README: all listed values are machine-learned estimates of what the stated method would give and should not be cited as calculations or measurements. Some random noise has been added.

The predicted neutral complex binding energy for the nearest-neighbour configuration of a single O atom replacing C and an interstitial Cl atom in diamond, using estimated HSE06, is 7.5 eV.
[estimated HSE06] The pair binding strength (energy by which the neutral pair lies below its separate neutral constituents) for the Sn monovacancy next to Mg substituting for Sn in litharge-type SnO is about 0.3 eV.
In the case of a single Cr interstitial in the first coordination shell of a single Au interstitial in GaAs (remark: all defects neutral), the defect-defect binding energy from estimated HSE06 is 1.03 eV.
This section concerns zinc-blende ZnSe with As on the Zn sublattice sitting right next to one Zr atom in an interstitial position, whose complex binding energy (sum of the two neutral formation energies minus that of the neutral pair) in estimated HSE06 is 3.2 eV.
For a pair of adjacent defects in bixbyite In2O3 comprising one Ni atom in an interstitial position and H substituting for O (remark: all defects neutral), estimated HSE06 gives the defect-pair binding energy as 1.71 eV.
[estimated HSE06] The complex binding energy (sum of the two neutral formation energies minus that of the neutral pair) for Bi occupying one O site adjacent to one Mg atom in place of a host In atom in In2O3 (Ia-3) is 2.2 eV.
Using estimated HSE06, we find that the defect-defect binding energy for a single As atom replacing In in the first coordination shell of the Mo_In substitutional defect in In2O3 (Ia-3) (remark: all defects neutral) is 0.01 eV.
Note on one In atom in place of a host Zn atom directly beside one O atom in place of a host Se atom in ZnSe (remark: all defects neutral): binding energy with estimated HSE06 is 0.93 eV.
The estimated HSE06 neutral-pair binding energy (positive when the pair is more stable than its separate neutral parts) for the Nb_i defect next to the Sb-on-O substitution in bixbyite Y2O3 is 3.7 eV.
The pair stabilization energy (energy saved by combining two neutral defects into a neutral complex) obtained with estimated HSE06 for the nearest-neighbour pair of the O_i defect and O on the As sublattice in zinc-blende AlAs is about 3.1 eV.
Estimated HSE06 | In2O3 (Ia-3) with an extra Nb atom between lattice sites sitting right next to an extra Au atom between lattice sites | pair binding energy (neutral charge states, negative if unbound) | 1.59 eV
Using estimated HSE06, we find that the neutral-pair binding energy for the first-neighbour pair formed by one Ta atom in place of a host Si atom and a single Li atom replacing Si in zircon, ZrSiO4 is about 5.4 eV.
In estimated HSE06, the defect binding energy (pair and separate parts all uncharged, positive means bound) associated with the Te-on-As substitution in the first coordination shell of the N_i defect in zinc-blende AlAs is 1.5 eV.
For the pair binding energy (energy of the isolated neutral defects minus that of the neutral pair) of a single Cl atom replacing O in the first coordination shell of the Bi_Ge substitutional defect in quartz-type GeO2, estimated HSE06 yields 1.9 eV.
For N substituting for O with Cu at a site normally held by La as its nearest neighbour in rhombohedral LaAlO3, the estimated HSE06 neutral complex binding energy is 0.18 eV.
Going by estimated HSE06, the neutral-pair binding energy for the nearest-neighbour configuration of substitutional F on the As site and an interstitial Zn atom in GaAs should be 2.20 eV.
